Machine-learning estimates for possibly hypothetical materials (not simulated directly).

[ML-r²SCAN+D3] Se-As-Si glass (12 at.% As and 12 at.% Si, balance Se) (remark: a learned potential made the glass): per-atom formation energy = -0.12 eV atom⁻¹
[ML-DFT-HSE06] TeSe2O3F6 in I222: estimated band-gap energy = 4.58 eV
[ML-DFT-HSE06] barium bismuth oxide Ba6Bi2O11 in P1: high-frequency dielectric constant = 3.83
[ML-DFT-r2SCAN] Cs2MgTiO4 in Pc: mean κ_lat at room temperature with no phonon–isotope scattering (r2SCAN phonon BTE) = 1.10 W m⁻¹ K⁻¹
[ML-r²SCAN with HSE06's shift] tantalum gallium hafnium oxide glass (Ta0.55Ga0.29Hf0.16O2.13) (remark: a learned potential made the glass; this method failed a lab check): estimated Eg (Tauc) = 4.84 eV
[ML-DFT-r2SCAN] intermetallic LaMg2Zn in R-3m: G-modulus = 25.3 GPa
[ML-DFT-r2SCAN] Ga8Cr2V16C2N9 (1 0 -1) surface in P21/m: specific surface energy = 1.69 J/m²
[ML-DFT-r2SCAN] intermetallic Rh2SnAl in P4/mmm: G-modulus = 59 GPa
[ML-DFT-r2SCAN] MgP2N4 (11-20) surface in R-3, from the bulk band edges: E_vac − E_VBM = 6.31 eV
[ML-r²SCAN+rVV10] intermetallic RaBi2 (1 3 0) surface in Cmcm: specific surface energy = 0.50 J/m²
[ML-DD-RSH-CAM] Sc2SSe2 in Immm, native sulfur interstitial (remark: further charges may be stable): (0/-1) level relative to the valence band maximum = 1.77 eV
[ML-r²SCAN with HSE06 band edges] LaSn3 on top of InGaAs2(110) (remark: this method failed a lab check): electron Schottky barrier = -0.08 eV
[ML-DFT-HSE06] CrCa16Si7O32 in P1: estimated band-gap energy = 4.02 eV
[an ML model of a dielectric-dependent hybrid with spin–orbit coupling] AgNb0.5Sb0.5O3/SrTiO3 on SrTiO3(001) (remark: this method failed a lab check): conduction band step from AgNb0.5Sb0.5O3 to SrTiO3 = 0.01 eV
[ML-r²SCAN with HSE06 band edges] Bi3O2SeSCl in I4mm, interstitial H, in the growth that favours it most (remark: further charges may be stable): defect formation energy E^f for a mid-gap Fermi level = 0.49 eV
[an ML model of a dielectric-dependent hybrid with spin–orbit coupling] NaTaO3/BiScO3 on BiScO3(001) (remark: this method failed a lab check): valence band step from BiScO3 to NaTaO3 = -0.73 eV